None of the values below was calculated or measured; each is a machine-learned estimate of what the named method would yield. Some random noise has been added.

What does surrogate HSE06 give for the association energy for neutral defects (positive if bound) of the complex formed by Fe on the Si site and interstitial S in zinc-blende Si$_{0.5}$Ge$_{0.5}$ (F$\bar{4}$3m, ordered alloy)? about 1.17 eV.
Note on an Alᵢ-Ta(Ge) pair in zinc-blende Si₀.₅Ge₀.₅ (ordered alloy): E_b (neutral defects, energy cost of separating the pair) with surrogate HSE06 is about 1.8 eV.
We report the surrogate HSE06 binding energy E<sub>b</sub> (neutral defects, isolated defects minus complex) for a Zr interstitial neighboring a Hf interstitial in zinc-blende Si<sub>0.5</sub>Ge<sub>0.5</sub> (an ordered alloy) as about 1.1 eV.
With the surrogate HSE06 functional, the binding energy (positive if they attract) (between neutral defects) for the Sn–N complex (SnGe–NSi) in zinc-blende Si₀.₅Ge₀.₅ (an ordered alloy) works out to about 1.1 eV.
Our surrogate HSE06 estimate of the binding energy (positive if they attract) (between neutral defects) for the complex formed by substitutional hafnium and interstitial lithium in Si is about 0.5 eV.
For the Zr-Ta pair (Zrᵢ–Ta(Ge)) in Ge, surrogate HSE06 gives the E_bind (energy released on pairing) for neutral defects as 1.77 eV.
With surrogate HSE06, the attachment energy (one extra neutral interstitial joining a neutral cluster, positive if bound) for the oxygen interstitial attached to a vacancy with four As on neighbouring lattice sites in Si is 0.8 eV.
As for Br on Ge's site next to interstitial Co in diamond-cubic Ge (Fd-3m), the association energy (neutral pair from neutral constituents, energy released on pairing) with surrogate HSE06 comes out at 2.2 eV.
System: the defect in diamond-cubic Ge (Fd-3m) made by adding the zinc interstitial to a vacant site bordered by one Si in substitutional positions; functional: surrogate HSE06; capture energy (drop in energy on adding one neutral interstitial to the neutral cluster): 4.8 eV.
The surrogate HSE06 data give the E_b (neutral defects, energy released on pairing) for the H_Si–Te_Si pair in Si-I as 2.9 eV.
For a system consisting of Se on Ge's site next to interstitial Nb in diamond-cubic Ge (Fd-3m), the surrogate HSE06 binding energy for neutral defects (isolated defects minus complex) is 1.54 eV.
Surrogate HSE06 | the (Sn_Si–Re_Si) defect complex in zincblende Si₀.₅Ge₀.₅ (atomically ordered alloy) | binding energy (positive if they attract) (between neutral defects) | about 0.0 eV
Note that the surrogate HSE06 trap binding energy (last interstitial only, all species neutral, positive if trapped) for the aluminum interstitial added to the vacancy-dopant cluster MgV in silicon (Si) is 3.4 eV.
Surrogate HSE06 | a pair made of indium on the germanium site and vanadium on the silicon site in zinc-blende Si$_{0.5}$Ge$_{0.5}$ (long-range-ordered alloy) | E$_{bind}$ for neutral defects (energy cost of separating the pair) | 0.6 eV
Note that the surrogate HSE06 pairing energy for neutral defects (energy cost of separating the pair) for an interstitial Pt atom adjacent to substitutional Ni in Si is 1.8 eV.
Modelling interstitial iron trapped by the vacancy-centred AsV cluster in diamond-cubic Ge (Fd-3m) (remark: all defects neutral) with surrogate HSE06, one finds that the stepwise interstitial binding energy is about 3.6 eV.
